# Learned estimates of DFT results for real and hypothetical materials (not simulated directly)

* monoclinic NbTi2O5 (C2/c, #15), (10-1)-oriented surface: ML-r²SCAN+U surface energy 1.22 J/m²
* amorphous La0.6P0.4O1.9 on InAs: ML-r²SCAN with hybrid band edges (remark: a learned potential made the glass; this method failed a lab check) electron barrier 4.35 eV
* hexagonal Ga3La4 (P6/mmm, #191), pair of Ga_La and La_Ga antisite defects, charge: 0: ML-r2SCAN energy to exchange two nearby atoms 2.03 eV
* monoclinic yttrium oxide fluoride (YOF) (P2_1/c, #14), substitutional Hf on the Y site (HfY): ML-HSE06 (remark: further charges may be stable) transition level above valence band (+1/0) 5.84 eV